Approximate values from a learned model (not simulated directly)

amorphous Al2O3 with a crystalline Ta3Tc metal gate, with 4.5 interfacial O atoms per nm²; ML-r2SCAN (remark: a learned potential made the glass; this method failed a lab check); eWF: 4.18 eV
Sb(0001) on Sr-ended SrSnO3(010) (orthorhombic perovskite structure); ML-r2SCAN+rVV10 with HSE06 band edges; Φ_Bn: 1.47 eV
1L-MoSe2 supported on AuAl2(111); ML-r2SCAN+rVV10; energy per unit area to separate the interface into unrelaxed slabs: 0.61 J/m²
NbY on amorphous SiO2; ML-r2SCAN (remark: a learned potential made the glass); work per unit area to separate the interface without relaxation: 3.01 J/m²
cubic ScS(100)/rhombohedral NdAlO3(0001) contact; ML-r2SCAN+rVV10 with HSE06 band edges (remark: this method failed a lab check; 4f levels left out); Φ_Bn: 0.74 eV
Lu2MgS4O16 [C2/c, #15], (20-1) slab, from the bulk band edges; ML-HSE06; IP: 9.93 eV
monolayer SnO on VS2; ML-r2SCAN+rVV10 with HSE06 band edges (remark: this method failed a lab check); Φ_Bn: 2.99 eV
In0.75Al0.25As0.125Sb0.875/In0.875Al0.125Sb on In0.8125Al0.1875Sb(001); ML-HSE06 with spin–orbit coupling (remark: this method failed a lab check); CBO (In0.875Al0.125Sb − In0.75Al0.25As0.125Sb0.875): 0.04 eV
fcc Cu, isolated Ag impurity; ML-r2SCAN; impurity solution energy relative to its pure element: 0.61 eV
Ta3Ti3Zn2Rh2 [C2/m]; ML-r2SCAN; B_0: 174 GPa
NbTi3N4 [R-3m, #166], neutral Ti-site vacancy, Ti-rich conditions; ML-r2SCAN; defect formation energy: 2.36 eV
NiTi2Te4 [C2/m]; ML-r2SCAN; E_form: -0.66 eV per atom
Y2NBr2 [P-3m1, #164], (0001) slab; an ML model of the study of adsorption in HSE06 (starting from r2SCAN's structures); nitrogen adsorption energy calculated with the HSE06 hybrid functional: 2.26 eV
CuFSi2 [C2/m, #12], single Cu ↔ F site swap, charge: 0; ML-r2SCAN; site-exchange energy for two neighboring atoms: 1.16 eV
W13Te12Se24S26 [P-6, #174]; ML-HSE06+D3; E_form: -0.41 eV per atom
Ti2PbO6 [C2/m, #12], (10-1) slab, from the bulk band edges; ML-r2SCAN; IP: 7.45 eV
SrSb2B4O12 [C2/c, #15]; ML-LDA; E_form: -2.36 eV per atom
W2SeS3 [P6_3/mmc, #194], (20-23) slab; ML-r2SCAN; specific surface energy: 1.16 J/m²
amorphous HfSiO4 with a crystalline BaReC2 metal gate; ML-r2SCAN (remark: a learned potential made the glass; this method failed a lab check); eWF: 3.73 eV
Al3MgO [P4/nmm, #129], (111) slab; ML-PBEsol; specific surface energy: 0.78 J/m²
TaLuO4 [P2/c, #13], (010) slab, from the bulk band edges; ML-HSE06; IP: 8.87 eV
Ti3O3N2 [Cmcm, #63], Al dopant on a Ti site; ML-r2SCAN with HSE06 band edges (remark: further charges may be stable); acceptor ionization energy (0/-): 0.34 eV
HfCu2Ca2S5 [R32, #155], temperature: 300 K; ML-r2SCAN+rVV10; lattice contribution to thermal conductivity in the isotopically pure limit: 1.32 W/(m K)
Al5Ga10As5Se9O6 [P-1]; ML-HSE06; estimated band-gap energy: 1.91 eV
amorphous La66Zr26Hf8 oxide; ML-r2SCAN+rVV10 (remark: a learned potential made the glass); Young's modulus E: 94 GPa
ZnO-B2O3-GeO2-SiO2 glass (14.4 mol% GeO2, 11.1 mol% B2O3 and 8.9 mol% SiO2, balance ZnO); ML-r2SCAN+rVV10 (remark: a learned potential made the glass); formation energy per atom: -1.96 eV per atom
Y2O3-Al2O3-SiO2-Ta2O5 glass (16.5 mol% Al2O3, 16.5 mol% SiO2 and 6.4 mol% Ta2O5, balance Y2O3); ML-r2SCAN (remark: a learned potential made the glass); estimated band gap including tail states: 4.20 eV
ZnB2SnN4 [Pc, #7]; ML-r2SCANh; ε(0): 10.8
La2YNbO7 [Imma]; ML-r2SCAN; ε(0): 45.7
InZnAsSe [Pmn2_1, #31]; ML-DD-RSH-CAM with spin-orbit coupling; estimated band-gap energy: 1.23 eV
Ag4CdSi2S7 [Cc], interstitial H, in the growth that favours it most; ML-r2SCAN with HSE06 band edges (remark: further charges may be stable); formation energy for E_F in the middle of the band gap: 1.42 eV
In0.1875Ga0.8125P/In0.125Al0.875Sb on GaSb(110); ML-HSE06 with spin–orbit coupling (remark: this method failed a lab check); CBO (In0.125Al0.875Sb − In0.1875Ga0.8125P): 1.14 eV